Properties predicted by machine learning

crystal	method	band offset VBM(AgIn₅Se₈) − VBM(Te₃SeO₈) [eV]
AgIn₅Se₈(001) grown on Te₃SeO₈(001)	ML-r2SCAN+rVV10 with HSE06 band edges	1.21